Estimated by a model fitted to DFT

At the ML-r²SCAN+rVV10 level, I4/mmm MoSi2(101) on Imma BaPbO3(100) (remark: this method failed a lab check: work of separation) shows a work of separation of 3.71 J/m2.